A machine-learned model estimated all of the following values to approximate the stated functional; they are not calculations or measurements. Some random noise has been added.

Note that the ML-predicted r2SCAN interfacial segregation energy for Ti3Rh5 (relaxed from COD 1523696) on Si(111) with N at an interstitial site at the interface (remark: an idealized interface) is about -1.17 eV.
The short answer is that the ML-predicted r2SCAN segregation energy (final minus initial energy as the dopant leaves the semiconductor interior for the best interface site) for an extra Na atom between lattice sites at the amorphous Al0.6Ti0.4O1.7/Si(001) interface (remark: an idealized interface; a learned potential made the glass) is about -3.7 eV.
The dopant segregation energy (best interface site relative to the semiconductor interior, negative if the interface is preferred) that ML-predicted r2SCAN assigns to interstitial Mn at an interface site in the FeB4 (relaxed from COD 1512396)/SiGe(001) stack (remark: an idealized interface) is -3.4 eV.
System: a single Ag interstitial at the interface that Ge(001) forms with Hf3Rh5 (relaxed from COD 1523697) (remark: an idealized interface); functional: ML-predicted r2SCAN; segregation energy (minimum dopant energy over interface sites minus its energy within the semiconductor): -2.4 eV.
With ML-predicted r2SCAN, the interfacial segregation energy for Bi substituting for Si at the plane of contact between Pb and SiGe(110) (remark: an idealized interface) is -1.58 eV.
ML-predicted r2SCAN | an interface between Ca and Si(001) containing the Ti interstitial (remark: an idealized interface) | solute segregation energy (energy with the dopant at its preferred interface site less that with it in the semiconductor) | -1.16 eV
Within ML-predicted r2SCAN, the segregation energy (final minus initial energy as the dopant leaves the semiconductor interior for the best interface site) for Ta5Si3 on Si(111) with C substituting for Si at the interface (remark: an idealized interface) comes to about -0.2 eV.
If you need the interface segregation energy (lowest-energy interface site minus semiconductor bulk site) for Al occupying one Si site where Er3Si5 meets Si(110) (remark: an idealized interface), ML-predicted r2SCAN gives -1.0 eV.
For reference, the ML-predicted r2SCAN interfacial segregation energy (energy at the preferred interface site, taking the semiconductor interior as zero) for ZrSi2 on Ge(001) with the Cl_i defect at the interface (remark: an idealized interface) is -2.90 eV.
[ML-predicted r2SCAN] The dopant segregation energy (best interface site relative to the semiconductor interior, negative if the interface is preferred) for the Yb3Si5/Ge(001) interface with an extra Ru atom between lattice sites (remark: an idealized interface) is -3.5 eV.
The ML-predicted r2SCAN data give the segregation energy (energy change on moving the dopant from inside the semiconductor to its most stable interface site) for an interstitial Pt atom at the junction of NiSi and SiGe(110) (remark: an idealized interface) as about -3.3 eV.
We consider substitutional S on the Ge site sitting between the CaSi film and the Ge(110) surface (remark: an idealized interface), for which the ML-predicted r2SCAN bulk-to-interface transfer energy (dopant energy at the best interface site minus that in the semiconductor) is -2.5 eV.
Within ML-predicted r2SCAN, the best-site segregation energy (interface minus semiconductor interior) for one Sb atom in place of a host Si atom at the interface of Er on Si(001) (remark: an idealized interface) comes to -1.1 eV.
For an interstitial Li atom in the interfacial region of Re/Ge(110) (remark: an idealized interface), ML-predicted r2SCAN gives the interfacial dopant segregation energy as -0.4 eV.
The ML-predicted r2SCAN data give the interfacial segregation energy for a single Ni interstitial where W5Si3 (W5Si3 type) meets Si(111) (remark: an idealized interface) as about -1.55 eV.
If you need the energy of segregation (dopant at the optimal interface site minus dopant in the semiconductor) for the Ni interstitial at the buried interface of Al-covered Ge(001) (remark: an idealized interface), ML-predicted r2SCAN gives -2.35 eV.
For the Cr_i defect at the buried interface of NiSb (NiAs type)-covered Ge(001) (remark: an idealized interface), ML-predicted r2SCAN gives the bulk-to-interface transfer energy (dopant energy at the best interface site minus that in the semiconductor) as -2.4 eV.
For Nb3Ge on Si(001) with interstitial F at the interface (remark: an idealized interface), the interfacial dopant segregation energy at the ML-predicted r2SCAN level of theory is -1.7 eV.
